monolayer PtTe2 on ZrSiTe
functional: ML-r2SCAN+rVV10 with HSE06 band edges
remark: this method failed a lab check
electron injection barrier: 0.95 eV

monolayer ZrNCl on Sn(101)
functional: ML-r2SCAN+rVV10 with HSE06 band edges
remark: this method failed a lab check
electron injection barrier: 0.18 eV

Ag(111)–monolayer PdS2 interface
functional: ML-r2SCAN+rVV10 with HSE06 band edges
remark: this method failed a lab check
electron injection barrier: 0.44 eV

Pb(111)–monolayer MoSe2 interface
functional: ML-r2SCAN+rVV10 with HSE06 band edges
remark: this method failed a lab check
electron injection barrier: 0.48 eV

monolayer WS2 on Td-MoTe2
functional: ML-r2SCAN+rVV10 with HSE06 band edges
remark: this method failed a lab check
electron injection barrier: 0.95 eV

Ti2CCl2–monolayer BiOBr interface
functional: ML-r2SCAN+rVV10 with HSE06 band edges
remark: this method failed a lab check
electron injection barrier: -0.09 eV

Bi(0001)–monolayer GeS interface
functional: ML-r2SCAN+rVV10 with HSE06 band edges
remark: this method failed a lab check
electron injection barrier: 1.06 eV

HfTe2–monolayer WSe2 interface
functional: ML-r2SCAN+rVV10 with HSE06 band edges
remark: this method failed a lab check
electron injection barrier: 1.35 eV

Sb(01-12)–monolayer α-In2Se3 (octahedral In down) interface
functional: ML-r2SCAN+rVV10 with HSE06 band edges
remark: this method failed a lab check
electron injection barrier: -0.41 eV

Zr(10-10)–monolayer GaSe interface
functional: ML-r2SCAN+rVV10 with HSE06 band edges
remark: this method failed a lab check
electron injection barrier: 1.77 eV

monolayer BiOBr on RuO2(110)
functional: ML-r2SCAN+rVV10 with HSE06 band edges
remark: this method failed a lab check
electron injection barrier: 0.31 eV

As(01-12)–monolayer h-BN interface
functional: ML-r2SCAN+rVV10 with HSE06 band edges
remark: this method failed a lab check
electron injection barrier: 3.27 eV

CuZn(110)–monolayer phosphorene interface
functional: ML-r2SCAN+rVV10 with HSE06 band edges
remark: this method failed a lab check
electron injection barrier: 0.46 eV

monolayer SnSe on Pt(110)
functional: ML-r2SCAN+rVV10 with HSE06 band edges
remark: this method failed a lab check
electron injection barrier: 0.68 eV

monolayer BiOI on graphite
functional: ML-r2SCAN+rVV10 with HSE06 band edges
remark: this method failed a lab check
electron injection barrier: -0.15 eV

Ag(111)–monolayer WSSe (S side down) interface
functional: ML-r2SCAN+rVV10 with HSE06 band edges
remark: this method failed a lab check
electron injection barrier: 0.33 eV

monolayer ZrSe2 on Mg(10-10)
functional: ML-r2SCAN+rVV10 with HSE06 band edges
remark: this method failed a lab check
electron injection barrier: 0.21 eV

ZrN(100)–monolayer BiOBr interface
functional: ML-r2SCAN+rVV10 with HSE06 band edges
remark: this method failed a lab check
electron injection barrier: -0.87 eV

As(0001)–monolayer InSe interface
functional: ML-r2SCAN+rVV10 with HSE06 band edges
remark: this method failed a lab check
electron injection barrier: 0.51 eV

monolayer WSSe (Se side down) on Al(110)
functional: ML-r2SCAN+rVV10 with HSE06 band edges
remark: this method failed a lab check
electron injection barrier: 0.69 eV

monolayer Sb2Te3 on Td-WTe2
functional: ML-r2SCAN+rVV10 with HSE06 band edges
remark: this method failed a lab check
electron injection barrier: 0.29 eV

Pt(110)–monolayer GeSe interface
functional: ML-r2SCAN+rVV10 with HSE06 band edges
remark: this method failed a lab check
electron injection barrier: 0.90 eV

TaS2–monolayer HfSe2 interface
functional: ML-r2SCAN+rVV10 with HSE06 band edges
remark: this method failed a lab check
electron injection barrier: 1.14 eV

Ru(0001)–monolayer PdSe2 interface
functional: ML-r2SCAN+rVV10 with HSE06 band edges
remark: this method failed a lab check
electron injection barrier: 1.07 eV

NiSi2(110)–monolayer PdS2 interface
functional: ML-r2SCAN+rVV10 with HSE06 band edges
remark: this method failed a lab check
electron injection barrier: 0.68 eV

Bi(01-12)–monolayer Bi2Te3 interface
functional: ML-r2SCAN+rVV10 with HSE06 band edges
remark: this method failed a lab check
electron injection barrier: -0.65 eV

Pd(110)–monolayer PbI2 interface
functional: ML-r2SCAN+rVV10 with HSE06 band edges
remark: this method failed a lab check
electron injection barrier: 0.88 eV

Ni(100)–monolayer α-In2Se3 (octahedral In down) interface
functional: ML-r2SCAN+rVV10 with HSE06 band edges
remark: this method failed a lab check
electron injection barrier: 0.02 eV

Au(110)–monolayer SnSe interface
functional: ML-r2SCAN+rVV10 with HSE06 band edges
remark: this method failed a lab check
electron injection barrier: 0.79 eV

Bi(01-12)–monolayer MoSe2 interface
functional: ML-r2SCAN+rVV10 with HSE06 band edges
remark: this method failed a lab check
electron injection barrier: 0.55 eV

Mg(0001)–monolayer BiOCl interface
functional: ML-r2SCAN+rVV10 with HSE06 band edges
remark: this method failed a lab check
electron injection barrier: -0.46 eV